Machine-learning estimates, not calculations

[ML-estimated r²SCAN+rVV10] α-W(111) on a PbTi₃O₇(001) substrate (remark: this method failed a lab check: work of separation): work of separation = 2.5 J/m²
[ML-estimated r²SCAN+rVV10] ZrRh₃(100) on an α-W(111) substrate: work of separation = 5.2 J/m²
[ML-estimated r²SCAN+rVV10] Mg(0001) deposited on NaTaO₃(001) (remark: this method failed a lab check: a work of adhesion's change between two substrates): work of separation = 0.8 J/m²
[ML-estimated r²SCAN+rVV10] NiAl(110) deposited on KMgF₃(110) (remark: this method failed a lab check: a work of adhesion's change between two substrates): work of separation = 0.6 J/m²
[ML-estimated r²SCAN+rVV10] α-W(110) on a MgF₂(110) substrate (remark: this method failed a lab check: work of separation): work of separation = 0.7 J/m²
[ML-estimated r²SCAN+rVV10] ScAs(100) on a Ba₃V₂O₈(011̄2) substrate (remark: this method failed a lab check: work of separation): work of separation = 0.9 J/m²
[ML-estimated r²SCAN+rVV10] Re(0001) on a Ni₃S₂(011̄2) substrate: work of separation = 3.2 J/m²
[ML-estimated r²SCAN+rVV10] Pnnm NiSb2(010) on P21/c As2Se3(010) (remark: this method failed a lab check: work of separation): work of separation = 0.3 J/m²
[ML-estimated r²SCAN+rVV10] trigonal La₂O₃(0001) on a BeF₂(101̄0) substrate: work of separation = 1.5 J/m²
[ML-estimated r²SCAN+rVV10] Nb(100) on a CuAlS₂(110) substrate (remark: this method failed a lab check: work of separation): work of separation = 2.5 J/m²
[ML-estimated r²SCAN+rVV10] CaTiO₃(100) on a Ba₃In₂O₆(001) substrate: work of separation = 0.8 J/m²
[ML-estimated r²SCAN+rVV10] Sn(101) on a CoSi₂(110) substrate: work of separation = 1.9 J/m²
[ML-estimated r²SCAN+rVV10] P42/mnm MoO2(101) on R-3m As(0001): work of separation = 0.7 J/m²
[ML-estimated r²SCAN+rVV10] YbHg(100) on a Rh₂P(110) substrate: work of separation = 3.1 J/m²
[ML-estimated r²SCAN+rVV10] Hf(0001) deposited on Ti-terminated Ti₅Si₃(101̄1) (remark: this method has passed no lab check, and failed one on pairs that react): work of separation = 3.7 J/m²
[ML-estimated r²SCAN+rVV10] rhombohedral MoS₂(0001) on a SrAs(101̄0) substrate: work of separation = 0.7 J/m²